compound; symmetry; theory; average acoustic velocity [km/s]
Ca1 La1 Zn1 Zr2; Imm2; ML-r2SCAN; 2.44
As1 Rh1 V2; P63/mmc; ML-r2SCAN; 3.37
Au2 Ca1 Cu3; P6/mmm; ML-r2SCAN; 2.24
Sr3CuAs4H; P-42m; ML-r2SCAN+rVV10; 2.73
O24 Ru5 Si4 Sr3; P-31c; ML-r2SCAN; 3.99
Bi2 Ca1 O4; I41; ML-r2SCAN; 1.83
Ca1 Ga7 In8 La8 Zn14; R3m; ML-r2SCAN; 2.63
Ti2MnGa2; I41/amd; ML-r2SCAN; 3.78